Crystal; Space group; Functional; Mean interband ε″ (800–2500 nm)
rhombohedral Ba2Pd6Al; R-3m; ML-DFT (r2SCAN); 18.3
CaNiAl2Se4; P2/m; ML-r2SCAN+rVV10; 4.9
orthorhombic BaZn3Ga5; Cmcm; ML-DFT (r2SCAN); 52.6
La2MgAg3; P-3m1; ML-DFT (r2SCAN); 39.4
cubic Zr3CaN4; Pm-3m; ML-DFT (r2SCAN); 1.5
tetragonal TaV2Mo; P4/mmm; ML-DFT (r2SCAN); 36.4
Sr2Pd2In; C2/c; ML-DFT (r2SCAN); 40.2
cubic TaMn; Pm-3m; ML-DFT (r2SCAN); 11.1
orthorhombic La2RhPtSn4; Amm2; ML-DFT (r2SCAN); 22.6
tetragonal Nb7Sn4Mo14; P4/mmm; ML-DFT (r2SCAN); 50.8
tetragonal Ag6GeO4(SeO4); I41/amd; ML-DFT (r2SCAN); 0.1
Ba9InCu5Pt3; Pmm2; ML-DFT (r2SCAN); 24.5
cubic Ni3Al; Fm-3m; ML-DFT (r2SCAN); 36.0
monoclinic Y3Te2Se2; C2/m; ML-r2SCAN+rVV10; 3.7
triclinic CuZr2Zn2; P1; ML-DFT (r2SCAN); 45.7
YIr2Zn3; Cmcm; ML-DFT (r2SCAN); 36.9
monoclinic Sc8C3P2; P2/m; ML-DFT (r2SCAN); 14.6
cubic TiTaOs2; Fm-3m; ML-DFT (r2SCAN); 20.7
rhombohedral AuSn4Te3; R3m; ML-r2SCAN+rVV10; 41.3
Mg7Ga3; P63mc; ML-DFT (r2SCAN); 68.9
tetragonal La2Zn3AsPt4; P4mm; ML-DFT (r2SCAN); 36.7
Ni5SiBi; P4/mmm; ML-DFT (r2SCAN); 49.4
tetragonal Tm5Zn4Pd2Pt3Rh3; P4/mmm; ML-DFT (r2SCAN); 40.5
hexagonal SrAg2Al2; P63/mmc; ML-DFT (r2SCAN); 26.0
orthorhombic Mg3Zn4Ga15Ag8; Pmm2; ML-DFT (r2SCAN); 79.9
monoclinic CaGaPt2; P2/m; ML-DFT (r2SCAN); 32.2
tetragonal CaPt4SbAs2; P4/mmm; ML-DFT (r2SCAN); 29.3
monoclinic Sr3Ag2Sn2; C2/m; ML-DFT (r2SCAN); 15.3
InRh2Al3; C2/m; ML-DFT (r2SCAN); 33.1
monoclinic Pd5Cu2; C2/c; ML-DFT (r2SCAN); 53.2
monoclinic Mg2Ti4Ni2Se11; C2/m; ML-DFT (r2SCAN); 12.3
La3AlZn2Fe3Si6; P4mm; ML-DFT (r2SCAN); 34.8